Properties predicted by machine learning:

| compound | symmetry | theory | remark | result |
|---|---|---|---|---|
| cubic KTaO3 (100) grown on tetragonal LaSF (001) | - | ML-r2SCAN+rVV10 with HSE06 band edges | - | conduction band offset (KTaO3 relative to LaSF) 1.07 eV |
| monoclinic Bi2CaCeK2O7 | #10 | ML-r2SCAN shifted to the HSE06 gap | - | optical absorption coefficient for vertical transitions at a wavelength of 589 nm 0.0 per μm |
| tetragonal Ag3Al8Cu3La3Pd2Y | #99 | ML-r2SCAN | - | second-order elastic constant C44 46.8 GPa |
| CaSiN2 | Cmce | ML-r2SCAN + SOC | - | spin-splitting coefficient α_CB 0.0000 eV Å |
| NiRuIn2 | P4/mmm | ML-r2SCAN | - | luminous transmittance of a 10 nm thick film 33.4 % |
| Sn (100) deposited on LaScO3 (001) | - | ML-r2SCAN+rVV10 | this method failed a lab check | adhesion energy W_ad (capped at twice the metal's surface energy) 0.81 J/m^2 |
| cubic H2Lu | #225 | ML-r2SCAN | - | small-sphere absorption in water over the 700–1350 nm range 29.3 μm²/μm³ |
| Y2MnIr3 | R-3m | ML-r2SCAN | - | real part of the dielectric constant at a wavelength of 633 nm -0.4 |